Estimates, from a fitted model

Each compound, then its ML-estimated highest optical phonon frequency [cm⁻¹]
SbSe 200
Cl0.1Tc0.9O2 820
NiAgC2 1300
EuGeBO5 1100
YB4Au3O12 1200
NC12 1800
Sn2In2S5 310
Al6H8N2O9F2 2800
Ge4C3 780
CN5Se5O3F 1900
BiNi0.2Mn0.8O3 (C2/c) 640
AgTeP 380